kalistrontite (K2Sr(SO4)2) was studied in ML-r2SCAN, where its electron effective mass equals 0.51 m_0.
AgTi2O5 (Cmcm, No. 63) (carriers: electrons) was studied in ML-HSE06 with spin-orbit coupling where it matters, over all directions, where its electron effective mass equals 2.28 m_0.
Within ML-r2SCAN+rVV10, the Cu (111)/Bi2O3 (−101) (bismite structure) interface (remark: this method failed a lab check) is found to have an ideal work of separation (W_sep) of 0.80 J/m^2.
Within ML-r2SCAN+rVV10, amorphous Al36.2Zr7.4O31N25.4 (remark: a learned potential made the glass) is found to have a density ρ of 3.63 g cm⁻³.
Within ML-r2SCAN+rVV10 with HSE06 band edges, the Ir (111)/LiYF4 (112) (scheelite structure) interface is found to have a Schottky barrier height for electrons of 4.90 eV.
MgCd2P2 (P3m1) was studied in ML-HSE06 with spin-orbit coupling where it matters, over all directions, where its electron effective mass equals 0.155 m_0.
Within ML-HSE06, Ba2Lu2O5 (P4/mmm, No. 123) is found to have an optical permittivity ε_opt of 3.72.
Within ML-HSE06, Ag3ScGeO5 (P2/m, No. 10) is found to have a predicted band gap Eg of 1.89 eV.
the HgIr4(10-10) surface (P6/mmm, No. 191) was studied in ML-r2SCAN, where its surface formation energy equals 1.39 J/m^2.
Within ML-r2SCAN with hybrid band edges, amorphous Hf0.8Zr0.2O2 on InGaAs2 (remark: a learned potential made the glass; this method failed a lab check) is found to have a conduction band offset (CBO, barrier for electrons) of 2.75 eV.
Within ML-r2SCAN, the Zr2CTe2(0001) surface (P-3m1, No. 164) is found to have an E_vac − EF of 4.99 eV.
Within an ML model of a dielectric-dependent hybrid+SOC, β-Al0.5In0.5GaO3/β-Al0.75Ga1.25O3 on β-Al1.25Ga0.75O3(010) (remark: this method failed a lab check) is found to have a conduction-band edge of β-Al0.75Ga1.25O3 above that of β-Al0.5In0.5GaO3 of 1.07 eV.
Within ML-HSE06+SOC, the interface of InP with In0.6875Al0.3125As0.5625P0.4375, pseudomorphic on InP(001) (remark: this method failed a lab check) is found to have a valence-band edge of InP above that of In0.6875Al0.3125As0.5625P0.4375 of -0.13 eV.
amorphous Ti2O3 on InP was studied in ML-r2SCAN with hybrid band edges, after melting in r2SCAN (remark: this method failed a lab check), where its conduction band offset (CBO, barrier for electrons) equals 1.18 eV.
Within an ML model of a learned potential, amorphous Si-La-Al-O (cation ratio Si:La:Al = 66:24:10) is found to have a density ρ of 3.31 g cm⁻³.
The (11-26) surface of Y8SiP3Se4 (R-3m) was studied in ML-r2SCAN, where its surface formation energy equals 0.81 J/m^2.